RbCuNpS3 [Cmcm]
functional: ML-r2SCAN+rVV10
bulk modulus B: 38.8 GPa

Hf2AlGe4 [P-4m2], (112) surface
functional: ML-r²SCAN
work function Φ: 4.38 eV

radium barium nickel oxide (Ra2BaNiO4) [P4/nmm]
functional: ML-r2SCAN+U
average electron effective mass: 1.32 m0

ordered K1.5Rb0.5U2O7 [P-1]
functional: ML-r²SCAN
remark: without LO-TO splitting
highest-frequency Γ mode without LO–TO splitting: 832 cm-1

Fd-3m MgSc2S4 (110)/P63/mmc Li3P (0001) heterojunction
functional: ML-r2SCAN+rVV10 with HSE06 band edges
valence band discontinuity ΔE_v (positive if higher in MgSc2S4): -2.02 eV

Pd2AuAl intermetallic [Fm-3m], (110) surface
functional: ML-GGA-PBEsol
work function Φ: 4.97 eV

amorphous In5Te86Se9
functional: ML-r2SCAN with HSE06's shift
remark: a learned potential made the glass; this method failed a lab check
predicted Tauc bandgap E_g: 0.52 eV

CuZn(110) on CaTiO3(100) (orthorhombic perovskite structure)
functional: ML-r2SCAN+rVV10 with HSE06 band edges
electron Schottky barrier: 0.22 eV

K4LuP2NO10 [P212121]
functional: ML-TASK
predicted band-gap energy: 4.08 eV

V5Cr4Ga [P4/mmm], (101) surface
functional: ML-r²SCAN
work function Φ: 3.87 eV

SbPS4 [P-1], Ge on Sb's site
functional: ML-r2SCAN+rVV10 with HSE06 band edges
remark: further charges may be stable
E(0/-1) - E_VBM: 1.02 eV

Ba2As6S11 [P-1]
functional: ML-r²SCAN
average electron effective mass: 1.18 m0

YNi2Zn intermetallic [R-3m], (0001) surface
functional: ML-r²SCAN
surface energy per unit area: 1.50 J m⁻²

Ba6SrHfB6O18 [R-3]
functional: ML-r²SCAN
hole effective mass: 11.2 m0

Ti3Si2 [P4/mbm]
functional: ML-r²SCAN
bare plasma frequency ω_pl: 3.35 eV

Ba2SiSb4S10 [P42/mbc], point defect C_Sb
functional: ML-HSE
remark: further charges may be stable
E(0/-1) - E_VBM: 0.49 eV

Ga7AlSb8 [F-43m], Mg on Al's site
functional: ML-HSE
remark: further charges may be stable
E(0/-1) - E_VBM: 0.02 eV

amorphous Sb23In19Se58
functional: ML-r2SCAN+rVV10
remark: a learned potential made the glass
formation energy: -0.37 eV/atom

LaLuO3/K0.5Ag0.5TaO3 on KTaO3(001)
functional: an ML model of a dielectric-dependent hybrid+SOC
remark: this method failed a lab check
conduction band discontinuity ΔE_c (positive if higher in K0.5Ag0.5TaO3): -3.20 eV

diamond (111) contacted by IrGa
functional: ML-r²SCAN
specific interfacial energy: 3.11 J m⁻²

a-HfSiO4–GaPt interface
functional: ML-r²SCAN
remark: a learned potential made the glass; this method failed a lab check
effective workfunction Φ_eff: 4.50 eV

AgSbMnCl6 [P-3m1]
functional: ML-HSE06, on the structure from r2SCAN+rVV10
ion-clamped dielectric constant from the HSE06 hybrid functional: 3.82

SnTiAgSrSe4 [C2]
functional: ML-r2SCAN+rVV10
remark: without LO-TO splitting
highest-frequency Γ mode without LO–TO splitting: 256 cm-1

calcium molybdenum oxide (CaMo2O7) [P-1]
functional: ML-evGW0
predicted band-gap energy: 5.98 eV

YSeF [P21/m], F vacancy
functional: ML-HSE
remark: further charges may be stable
E(+1/0) - E_VBM: 2.85 eV

bcc Cr, isolated Hf solute atom
functional: ML-r²SCAN
solution energy referenced to the solute's elemental chemical potential: 1.44 eV

Sr2Hf2Zn15CuPd12 [Pmmn]
functional: ML-r²SCAN
bare plasma frequency ω_pl: 3.63 eV

P-4m2 Si3Ge(112) [diamond structure (110)] on Pmc21 InGaN2(010) [wurtzite (10-10)]
functional: ML-r2SCAN+rVV10 with HSE06 band edges
valence band discontinuity ΔE_v (positive if higher in Si3Ge): 1.42 eV

yttrium carbide (Y4C3) [I-43d], point defect Eu_Y
functional: ML-r2SCAN with HSE06 band edges
remark: further charges may be stable
E(0/-1) - E_VBM: 0.36 eV

barium fluoride (BaF2) [Fm-3m], (111) surface
functional: ML-r2SCAN+rVV10
ionisation energy: 7.70 eV

a-ZrO2–crystalline PdRe interface
functional: ML-r²SCAN
remark: a learned potential made the glass
unrelaxed work of adhesion: 2.12 J m⁻²

barium tin sulfide (BaSn2S4) [Pnma]
functional: ML-r2SCAN+rVV10
average electron effective mass: 0.80 m0